Output of a DFT surrogate for materials that may not exist (not calculations).

[ML-PBEsol] tetragonal U9ZnBN5 (space group I4/m, #87): shear modulus = 71 GPa
[ML-r2SCAN] monoclinic Al5Lu3O12 (space group P2, #3): shear modulus = 103 GPa
[ML-r2SCAN] La2AlInCuAu31S21 (space group P-1): shear modulus = 11 GPa
[ML-r2SCAN] hexagonal MnN4S8 (space group P6222, #180): shear modulus = 6 GPa